Properties predicted by machine learning for possibly hypothetical materials (not simulated directly):

ML-r²SCAN predicts that Ge$_{5}$Rh$_{2}$Pt in I4/mcm has a plasma frequency of 3.91 eV.

ML-r²SCAN gives V$_{2}$RhPd$_{2}$ in I4/mmm a plasma frequency of 3.99 eV.

ML-r²SCAN gives LaY$_{2}$Ag$_{2}$ in Cmcm a plasma frequency of 3.08 eV.

ML-r²SCAN gives Ca$_{2}$Pt$_{6}$Ga in C2/m a plasma frequency of 3.49 eV.